Estimated by a model fitted to DFT

The interstitial I atom, q = -1 in SiO2 (space group P3221) (α-quartz) was studied in ML-r2SCAN, where its migration barrier equals 0.35 eV.
Within ML-estimated HSE06, one Be atom in place of a host In atom as a nearest neighbour of S at a site normally held by P in ZB InP is found to have a binding energy (positive if they attract) (between neutral defects) of 1.78 eV.
Within ML-estimated r2SCAN, interstitially diffusing Au in charge state -1 in ZnTe (zinc-blende) is found to have a diffusion barrier of 0.7 eV.
Tellurium replacing a selenium atom beside boron in place of one tungsten atom in 2H-WSe2 (space group P63/mmc) was studied in estimated HSE06, where its reaction energy gain for B_W(0) + Te_Se(0) → B_W–Te_Se(0) equals 0.44 eV.
Within surrogate HSE06, Au_int [+3] in ZrO2 (space group P42/nmc) (tetragonal) is found to have an activation energy for migration of 2.32 eV.
B on La's site next to Be on La's site in hexagonal La2O3 (space group P-3m1) was studied in ML-estimated HSE06, where its pair binding energy at total charge +1 equals 0.86 eV.
Y at a Hf site paired with a N atom at an interstitial site in monoclinic HfO2 was studied in ML-predicted HSE06, where its pair binding energy (Y_Hf(-1) + N_i(+2) → Y_Hf–N_i(+1)) equals 0.77 eV.
The nearest-neighbour pair of the Ga-on-Al substitution and the O_La substitutional defect in rhombohedral LaAlO3 was studied in surrogate HSE06 (remark: shallow levels aren't counted), where its transition level for -2/-3 relative to the VBM equals 3.47 eV.